Task: estimate the ML-r2SCAN+D3 result for amorphous Ge42Sb5Se53 (remark: a learned potential made the glass).
Answer: formation energy -0.14 eV/atom

Q: What does ML-DFT (r2SCAN) give for amorphous As63La27Sc10 oxide (remark: a learned potential made the glass)?
A: The formation energy is -2.52 eV/atom.